README: all listed values are machine-learned estimates of what the stated method would give and should not be cited as calculations or measurements. Some random noise has been added.

Within the ML-predicted DFT-HSE06 approximation, the E$_{b}$ for neutral defects (energy cost of separating the pair) for interstitial Ag next to interstitial Co in diamond-cubic Ge (Fd-3m) takes the value 0.7 eV.
When the Au_Si-Ca_Si complex in diamond cubic silicon is treated with ML-predicted DFT-HSE06, the binding energy (positive if they attract) (between neutral defects) is 1.5 eV.
At the ML-predicted DFT-r2SCAN level, the interfacial segregation energy for N at a site normally held by Si at the plane of contact between Ti<sub>5</sub>Sn<sub>3</sub> and Si(111) (remark: an idealized interface) is -3.06 eV.
Our ML-predicted DFT-HSE06 estimate of the pair binding energy (neutral defects, energy released on pairing) for a defect pair of an interstitial Li atom and an interstitial Zr atom (Liᵢ–Zrᵢ) in zinc-blende Si₀.₅Ge₀.₅ (compositionally ordered alloy) is about 0.9 eV.
With the ML-predicted r²SCAN+rVV10 functional, the relaxed work of separation (cost per unit area of detaching the film, with the impurity on the more favourable face) for the Au(111)/Re-terminated ReB<sub>2</sub>(0001) boundary decorated with B at an areal density of 3.9 nm^-2 (remark: this method has passed no lab check, and failed one on pairs that react) works out to about 3.4 J m-2.
Property: complex binding energy for neutral defects (positive if bound); system: N on Si's site next to Na on Si's site in diamond cubic Si (Fd-3m); ML-predicted DFT-HSE06 value: 3.3 eV.
Evaluating the segregation energy (negative when the best interface site is more stable than a site inside the semiconductor) for the WSi<sub>2</sub>/SiGe(001) heterointerface hosting a substitutional S atom (remark: an idealized interface) with ML-predicted DFT-r2SCAN gives -2.36 eV.
